Surrogate-model predictions

monoclinic HfO2, nearest-neighbour configuration of the Si_Hf substitutional defect and a single Sc atom replacing Hf
functional: estimated HSE06
binding energy (positive if they attract) (Sc_Hf(-1) + Si_Hf(0) → Sc_Hf–Si_Hf(-1)): 0.25 eV

Hf0.5Zr0.5O2 in hafnia's polar orthorhombic form, with Hf and Zr in alternate (001) planes, first-neighbour pair formed by W at a site normally held by Hf and a single Al atom replacing Zr
functional: ML-estimated HSE06
remark: shallow levels aren't counted
transition level above valence band (-2/-4): 5.09 eV

orthorhombic Si2N2O, substitutional As on the O site and Sb occupying one Si site on neighbouring sites
functional: ML-predicted HSE06
charge-conserving binding energy for As_O(+2) + Sb_Si(+1) → As_O–Sb_Si(+3): -0.55 eV

Si-I, Si atom at an interstitial site beside Pt on the Si site
functional: ML-estimated HSE06
binding energy (positive if they attract) (Pt_Si(0) + Si_i(+2) → Pt_Si–Si_i(+2)): 1.85 eV

baddeleyite (ZrO2), complex of substitutional Mg on the Zr sublattice and Se on the O site
functional: ML-estimated HSE06
remark: shallow levels aren't counted
thermodynamic +2/0 level above the valence band: 1.69 eV

wurtzite AlN, 1NN complex of Ti substituting for Al with Si on the N sublattice
functional: ML-predicted HSE06
equilibrium binding energy at the conduction band's bottom: -0.06 eV

wurtzite GaN, Mo in place of one Ga atom paired with a Nb atom occupying a Ga site
functional: ML-predicted HSE06
fixed-charge binding energy for Mo_Ga(+1) + Nb_Ga(+2) → Mo_Ga–Nb_Ga(+3): -0.62 eV

3C-SiC [F-43m], one C atom in place of a host Si atom immediately neighbouring an interstitial Co atom
functional: ML-HSE06
pair binding energy (C_Si(0) + Co_i(+1) → C_Si–Co_i(+1)): 0.76 eV

In2O3, interstitial P with charge -1, bixbyite
functional: ML-estimated r2SCAN
migration barrier: 1.61 eV